Surrogate-model predictions

According to surrogate HSE06, the Ta_Hf-Co_i pair in monoclinic HfO2 has a binding energy associated with Ta_Hf(-1) + Co_i(-1) → Ta_Hf–Co_i(-2) of 0.32 eV.
At the ML-predicted HSE06 level, S substituting for O adjacent to P on the Si sublattice in α-quartz SiO2 (P3221) shows a complex binding energy for total charge +2 of -1.28 eV.
According to ML-estimated HSE06, the first-neighbour pair formed by Ag at a site normally held by Ga and substitutional N on the O site in InGaZnO4 (P2/m) (an ordered alloy) (remark: shallow levels aren't counted) has a thermodynamic +1/-2 level above the valence band of 2.02 eV.
According to estimated HSE06, zirconium at an aluminum site beside lithium in place of one aluminum atom in alpha-Al2O3 has a binding energy when E_F lies at the conduction band's bottom of -0.41 eV.
At the ML-estimated r2SCAN level, Hf_Zn with a neighbouring V_Zn, q = 0 in zinc-blende ZnSe shows a diffusion barrier of 1.6 eV.
According to surrogate HSE06, the nearest-neighbour pair of the Re-on-Al substitution and substitutional Mg on the Al site in wurtzite AlN has a binding energy (positive if they attract) (Mg_Al(0) + Re_Al(+2) → Mg_Al–Re_Al(+2)) of 1.14 eV.
According to estimated HSE06, the Ti_Si substitutional defect with As on the Si sublattice as its nearest neighbour in hafnon (HfSiO4) (remark: shallow levels aren't counted) has a transition level above valence band (+1/0) of 4.4 eV.
At the ML-predicted HSE06 level, Cu in an interstitial position paired with vanadium in an interstitial position in elemental silicon (remark: shallow levels aren't counted) shows an E_CBM - E(1+/0) of 0.45 eV.
According to ML-predicted HSE06, Mg atom at an interstitial site in charge state +2 in ZrO2 (P42/nmc) (tetragonal) has a hopping barrier for long-range diffusion of 2.07 eV.
At the ML-HSE06 level, the As_Ge-Co_Ge complex in germanium shows a binding energy evaluated at the valence band's top of 0.28 eV.
According to ML-estimated HSE06, substitutional C on the Al site as a nearest neighbour of one Lu atom in place of a host La atom in rhombohedral LaAlO3 (R-3c) (remark: shallow levels aren't counted) has a thermodynamic +3/+2 level above the valence band of 0.3 eV.
At the ML-predicted HSE06 level, a Zr atom occupying a C site beside an O_C substitution in 4H-SiC (remark: shallow levels aren't counted) shows a ε(+2/+1) referenced to the valence band edge of 1.9 eV.
At the ML-predicted HSE06 level, a nearest-neighbor pair of La in place of one Ga atom and Fe replacing a Ga atom in β-Ga2O3 shows a E_B (neutral) of 0.1 eV.
At the ML-estimated HSE06 level, Al in place of one Zr atom next to a vacant Hf site in HfZrO4 (Pc) (an ordered alloy) (remark: shallow levels aren't counted) shows a transition level above valence band (-3/-5) of 2.19 eV.
According to ML-r2SCAN, P_int^-1 in tetragonal SrTiO3 has a migration energy of 1.23 eV.
At the ML-estimated HSE06 level, Au at a site normally held by C with Mg at a site normally held by C as its nearest neighbour in C (Fd-3m) shows a neutral-state association energy of 6.73 eV.
At the ML-r2SCAN level, the W_N–V_N complex in rock-salt TiN shows a hopping barrier for long-range diffusion of 3.78 eV.
According to ML-predicted HSE06, the first-neighbour pair formed by the Si_Sn substitutional defect and Cu on the Sn sublattice in rutile SnO2 (P42/mnm) has a binding energy of the neutral pair of 0.84 eV.
At the estimated HSE06 level, Si at a site normally held by In with Ta substituting for In as its nearest neighbour in zinc-blende InP (F-43m) (remark: shallow levels aren't counted) shows a E(+2/+1) − E_VBM of 0.92 eV.